Predictions of a model fitted to DFT for possibly hypothetical materials (not simulated directly).

ML-r2SCAN+rVV10 gives Cs3Hf2Mo2P9S22 in Cc an effective mass of electrons of 7.9 m_0.